# Properties predicted by machine learning

ML-r2SCAN+rVV10 run on CdGa2SiSb4 (I-42m), (102) surface finished: ionization energy = 4.80 eV
ML-DFT-r2SCAN run on ZnNiGe2O6 (C2/c), (11-2) surface finished: ionization energy = 6.77 eV
ML-r2SCAN+rVV10 run on MgZn2BeTe4 (I-42m), (110) surface finished: ionization energy = 5.66 eV
ML-DFT-r2SCAN run on magnesium tin vanadium oxide (Mg5SnV12O36) (C2/m, No. 12), (100) slab finished: ionization energy = 6.06 eV
ML-DFT-r2SCAN run on tin molybdenum oxide (SnMoO4) (P2/c, No. 13), (010) slab finished: ionization energy = 5.49 eV
ML-DFT-r2SCAN run on silver indium bismuth selenide (AgInBi4Se8) (C2, No. 5), (20-1) slab finished: ionization energy = 5.20 eV
ML-r2SCAN+rVV10 run on Mg3Se2S (Cmc2_1, No. 36), (110) slab finished: ionization energy = 6.67 eV
ML-DFT-r2SCAN run on LiB3O3N2 (Pnma), (001) surface finished: ionization energy = 5.93 eV